ML-r2SCAN meta-GGA gives CsRhCdH6 (P312) a lattice contribution to the thermal conductivity at room temperature (directional average, single isotope per element, r2SCAN + BTE) of 2.49 W/m·K.

ML-r2SCAN meta-GGA gives Ga2TiS4 (No. 126) a lattice contribution to the thermal conductivity at room temperature (directional average, single isotope per element, r2SCAN + BTE) of 6.3 W/m·K.

ML-r2SCAN+rVV10 predicts that BaPb2Se3 (Immm) (at 300 K) has a kL (no isotope scattering) of 1.12 W/m·K.

ML-r2SCAN meta-GGA predicts that double perovskite IrMgLa2O6 (at T = 300 K) has a kL (no isotope scattering) of 4.5 W/m·K.

ML-r2SCAN+rVV10 gives InGaSe3 (Cmc21) (at 300 K) a kL (no isotope scattering) of 3.20 W/m·K.

ML-r2SCAN meta-GGA predicts that Ta6Ba3Si3GeO26 (No. 12) (at T = 300 K) has a kL (no isotope scattering) of 3.5 W/m·K.

ML-r2SCAN+rVV10 predicts that ULiKSe3 (No. 63) (at T = 300 K) has a kL (no isotope scattering) of 1.96 W/m·K.

ML-r2SCAN meta-GGA gives MgBa2F6 (No. 58) (at T = 300 K) a kL (no isotope scattering) of 1.38 W/m·K.

ML-r2SCAN meta-GGA predicts that BaCaPdF8 (P-1) (at 300 K) has a kL (no isotope scattering) of 1.20 W/m·K.

ML-r2SCAN+rVV10 predicts that MgGa2SiN4 (I-42m) has a lattice contribution to the thermal conductivity at room temperature (directional average, single isotope per element, r2SCAN + BTE) of 96 W/m·K.

ML-r2SCAN meta-GGA predicts that NaLa2P2O (No. 12) (at T = 300 K) has a kL (no isotope scattering) of 3.07 W/m·K.

ML-r2SCAN meta-GGA predicts that Ba5YSbIrO11 (P2/c) (at 300 K) has a kL (no isotope scattering) of 2.14 W/m·K.